# Predictions of a model fitted to DFT for possibly hypothetical materials

## GaP0.75Sb0.25/Al0.625Ga0.375As on Al0.8125Ga0.1875As(001)
ML-HSE06 + SOC results
remark: this method failed a lab check
band offset VBM(first layer) − VBM(second layer): 0.45 eV

## SiGe (Ge content 12.5%)/SiGe (Ge content 78.125%), strained to Si (001)
ML-HSE06 + SOC results
remark: this method failed a lab check
band offset VBM(first layer) − VBM(second layer): -0.69 eV

## In0.5625Al0.4375As/In0.875Ga0.125As0.3125P0.6875 on InP(001)
ML-HSE06 + SOC results
remark: this method failed a lab check
band offset VBM(first layer) − VBM(second layer): 0.04 eV

## In0.3125Al0.3125Ga0.375P/GaAsP (P content 6.25%), strained to In0.5Al0.5P (001)
ML-HSE06 + SOC results
remark: this method failed a lab check
band offset VBM(first layer) − VBM(second layer): -0.57 eV

## In0.3125Ga0.6875As0.3125Sb0.6875/indium phosphide, strained to AlP0.0625Sb0.9375 (001)
ML-HSE06 + SOC results
remark: this method failed a lab check
band offset VBM(first layer) − VBM(second layer): 0.70 eV

## Hg0.125Mg0.875Se0.625Te0.375/ZnTe on InP(001)
ML-HSE06 + SOC results
remark: this method failed a lab check
band offset VBM(first layer) − VBM(second layer): -0.86 eV

## InAsP (P content 43.75%)/In0.375Ga0.625As0.6875Sb0.3125, strained to InP (001)
ML-HSE06 + SOC results
remark: this method failed a lab check
band offset VBM(first layer) − VBM(second layer): -0.46 eV

## AlAsP (P content 56.25%)/AlGaP (Al content 93.75%), strained to GaAs0.9375Sb0.0625 (110)
ML-HSE06 + SOC results
remark: this method failed a lab check
band offset VBM(first layer) − VBM(second layer): 0.13 eV

## gallium antimonide/InAlAs (In content 81.25%), strained to InAs (110)
ML-HSE06 + SOC results
remark: this method failed a lab check
band offset VBM(first layer) − VBM(second layer): 0.70 eV

## InAlP (In content 12.5%)/SiGe (Ge content 90.625%), strained to Al0.5625Ga0.4375P (001)
ML-HSE06 + SOC results
remark: this method failed a lab check
band offset VBM(first layer) − VBM(second layer): -1.67 eV

## GaAsSb (Sb content 75%)/Al0.4375Ga0.5625As0.625Sb0.375, strained to GaP (001)
ML-HSE06 + SOC results
remark: this method failed a lab check
band offset VBM(first layer) − VBM(second layer): 0.61 eV

## ZnCdS (Zn content 37.5%)/gallium arsenide, strained to ZnS0.75Te0.25 (001)
ML-HSE06 + SOC results
remark: this method failed a lab check
band offset VBM(first layer) − VBM(second layer): -1.51 eV

## In0.5Ga0.5As0.5625Sb0.4375/In0.0625Ga0.9375Sb on GaSb(001)
ML-HSE06 + SOC results
remark: this method failed a lab check
band offset VBM(first layer) − VBM(second layer): -0.26 eV

## gallium antimonide/aluminum phosphide, strained to InP (001)
ML-HSE06 + SOC results
remark: this method failed a lab check
band offset VBM(first layer) − VBM(second layer): 1.49 eV

## InAlP (In content 18.75%)/In0.5Al0.0625Ga0.4375As, strained to InP (001)
ML-HSE06 + SOC results
remark: this method failed a lab check
band offset VBM(first layer) − VBM(second layer): -0.54 eV

## zinc telluride/In0.375Al0.625As0.75Sb0.25, strained to InP (001)
ML-HSE06 + SOC results
remark: this method failed a lab check
band offset VBM(first layer) − VBM(second layer): 0.06 eV